Rough figures, taken from calculations and perturbed at random.

The approximate r²SCAN result for the activation energy of diffusion of rhodium-vacancy-assisted migration of rhodium-site molybdenum in fcc Rh (Fm3̄m) is about 3.4 eV.
Q: What is the approximate r²SCAN activation energy of diffusion for platinum-vacancy-assisted migration of platinum-site niobium in fcc Pt (Fm3̄m) (remark: The lowest form has the vacancy as far from the guest as the definition allows, so they may repel, and be kept together only by the definition)? A: 3.2 eV.
For niobium-vacancy-assisted migration of niobium-site chromium in bcc Nb (Im3̄m), we find the approximate r²SCAN activation energy of diffusion to be about 3.3 eV.
System: nickel-vacancy-assisted migration of nickel-site gold in fcc Ni (Fm3̄m); functional: approximate r²SCAN; activation energy of diffusion: about 2.4 eV.
System: Pt migration by the vacancy mechanism in Al (Fm-3m, fcc, on Al's site, paired with a vacancy of Al); functional: approximate r²SCAN; activation energy of diffusion: about 1.50 eV.
[approximate r²SCAN] The activation energy of diffusion for copper-vacancy-assisted migration of copper-site tantalum in fcc Cu (Fm3̄m) is 2.1 eV.
When ruthenium-vacancy-assisted migration of ruthenium-site silver in hcp Ru (P6₃/mmc) is treated with approximate r²SCAN, the activation energy of diffusion is 5.0 eV.
Based on approximate r²SCAN, the activation energy of diffusion for Co migration by the vacancy mechanism in Ni (Fm-3m, fcc, on Ni's site, paired with a vacancy of Ni) is estimated at about 2.20 eV.
For the activation energy of diffusion of tantalum-vacancy-assisted migration of tantalum-site germanium in bcc Ta (Im3̄m), approximate r²SCAN yields 4.5 eV.
